Estimates from a network trained on simulations for materials that may not exist:

[ML-r2SCAN+rVV10 and r2SCAN] AuInTe2 in I-42m: elastic stiffness constant C66 = 16.1 GPa